monolayer GaTe on Os(0001) by ML-r2SCAN+rVV10 with HSE06 band edges (remark: this method failed a lab check) -> electron barrier 0.74 eV